Estimates, from a fitted model

At ambient conditions the ML-estimated band gap of ZnTl2Se2 is 1.4 electron volts.
At ambient conditions the ML-estimated band gap of CuBiTe3.6P2Se2.4 is 0.28 electron volts.